Rough figures, taken from calculations and perturbed at random

polar orthorhombic HfO2, La substituting for Hf paired with an empty O lattice site at nearest-neighbour distance; approximate HSE06; transition level above valence band (0/-1) 4.68 eV